# Output of a DFT surrogate

KSr5CaBiBr16 (P4/mmm) / ML-r2SCAN+rVV10 / shear modulus 13 GPa